Estimates, from a fitted model

ML-estimated highest phonon frequency [cm⁻¹]:
NaNi2Pt2 is 280
Ag2In2Ni is 220
Pna21 FePH4ClO4F is 2800
K4Pd3Br14 is 260
R-3 Pt2P2Se5S is 540
Sr2CdMoO6 is 810
P-1 B4H2O7 is 2800
NaAu0.96Ag0.04C2 is 2000
NiS0.87B1.13 is 820
Sn3P0.25I0.75O4F3 is 980
KAgGe2 is 320
SmAgO2 is 580
Cs4HfO4 is 590
CsRb0.027K0.873I3 is 130
ZrSnTe4 is 220
Na8TeN2 is 410